Machine-learning estimates (not simulated directly):

## Sc4PdO3 in Cmmm
ML-DFT-r2SCAN results
E_form: -2.58 eV per atom

## Sc11S16 in C2/m
ML-DFT-PBEsol results
E_form: -1.99 eV per atom

## Y4Hf3Ti8C6N12 in C2/m
ML-DFT-r2SCAN results
E_form: -1.49 eV per atom

## CoFe2F9 in P-3m1
ML-DFT-HSE06 results
E_form: -2.44 eV per atom